Values estimated by a neural network for known or invented materials.

With ML-r2SCAN+D3, we obtain for amorphous Ge17As5Te62Se16 (remark: a learned potential made the glass) an estimated electronic band gap ignoring tail states of 1.06 eV.
Calculations on MgPd/InGaAs₂(001) with ML-r2SCAN yield an interfacial energy γ of 0.63 J/m2.